formula & symmetry & system & method & remark & result \\
\hline
CsK2TlCl6 & R-3 & - & ML-r²SCAN+rVV10 & - & m$_e$* 1.4 mₑ \\
amorphous Ge$_{0.81}$Zr$_{0.11}$Nb$_{0.08}$O$_{2.04}$ & - & - & ML-r²SCAN with HSE06's shift & a learned potential made the glass; this method failed a lab check & predicted Tauc band gap 5.0 eV \\
cubic Sc$_2$O$_3$ (100) on orthorhombic Sr$_2$Ta$_2$O$_7$ (010) & - & - & ML-r²SCAN+rVV10 & this method failed a lab check & work of separation (WoS) 1.4 J/m^2 \\
rhombohedral Mo$_6$Ta$_3$GaN$_2$ & R32 & neutral vacant nitrogen site, under nitrogen-rich conditions & ML-r2SCAN meta-GGA & - & ΔE$_f$ 2.6 eV \\
SrTiO$_3$/Sr$_{0.5}$Pb$_{0.5}$Hf$_{0.75}$Ti$_{0.25}$O$_3$ interface, coherently strained to (001)-oriented BaTiO$_3$ & - & - & an ML model of a dielectric-dependent hybrid + SOC & this method failed a lab check & conduction band lineup (second layer measured from the first layer) 0.7 eV \\
rhombohedral Bi$_3$Te$_2$O$_7$F$_7$(01-12) surface & R-3m & from the bulk band edges & ML-r2SCAN meta-GGA & - & ionization potential (IP) 8.0 eV \\
WSi$_2$/GaAs (001) interface & - & - & ML-r2SCAN meta-GGA & - & specific interfacial energy 2.1 J/m^2 \\
VMo2O6 & P42mc & - & ML-r2SCAN meta-GGA & - & bulk modulus K 248 GPa \\
MnSi/GaSb (001) interface & - & - & ML-r2SCAN meta-GGA & - & specific interfacial energy 2.1 J/m^2 \\
orthorhombic Pd$_2$Ni$_3$(110) surface & Cmce & - & ML-r2SCAN meta-GGA & - & work function Φ 4.7 eV \\
hexagonal K$_3$P (10-10)/monoclinic BiVO$_4$ (11-1) heterojunction, coincidence cell 3 & - & - & ML-r²SCAN+rVV10 with HSE06 band edges & - & valence band lineup (film measured from the substrate) 2.4 eV \\
Ti8Re7Si & Pm-3m & - & ML-r2SCAN meta-GGA & - & formation energy from the elements -0.5 eV/atom \\
Rb3VO4 & I-43m & Rb and V on each other's sites, charge: 0 & ML-r2SCAN meta-GGA & - & energy required to interchange two atoms on nearby lattice sites 5.5 eV \\
hexagonal MoTe$_2$ (0001)/tetragonal MgF$_2$ (110) heterojunction & - & - & ML-r²SCAN+rVV10 with HSE06 band edges & - & valence band lineup (film measured from the substrate) 6.2 eV \\
amorphous W13Se63Te24 & - & - & ML-r2SCAN meta-GGA & a learned potential made the glass & static dielectric constant 15 \\
rhombohedral Li$_4$GeGa$_2$ & R3m & - & ML-r²SCAN, quasi-harmonic to first order & - & mean linear thermal expansion coefficient at 300 K from r2SCAN 28 ×10⁻⁶ K⁻¹ \\